Estimates, from a fitted model

For each compound: ML-estimated band gap energy [eV]; ML-estimated bulk modulus [GPa]; ML-estimated volume per atom [Å³/atom]; ML-estimated thermal conductivity [W/(cm K)]
CeH3CN0.02S0.98O7 3.98 47.0 11.02 0.020
Tl2Se4W 1.37 18.6 28.9 0.0054
Sm₂HgO₄ 3.36 113 15.83 0.024
Li₂SbAgS₄ 2.16 35.8 22.3 0.013
Rb₂CdGeS₄ 3.19 23.5 27.7 0.009
BaFe₄MgO₈ 2.52 102 13.31 0.042
In₀.₉Ga₀.₁As 0.48 60 27.3 0.09
Rb0.1Cs0.9PbI3 1.85 11.9 45.8 0.0024
Ag₄NbSe₄ (F-43c) 1.59 34.4 24.6 0.0040
Ba₁.₇₆₄H₂.₅₂₉I₀.₉Cs₀.₁ 3.07 24.5 24.7 0.016
PCuO₃ 3.62 34.3 12.66 0.021
Br₁.₆CsI₁.₄Pb 2.14 13.8 41.9 0.0024
Lu₄V₃In₃S₁₈ 1.15 55 21.3 0.011
NdScCuS₃ 1.57 75 19.60 0.012
BaMg₂As₂ 1.55 44.8 26.9 0.049
Mg(YS₂)₂ (Fd-3m) 3.31 70 24.2 0.035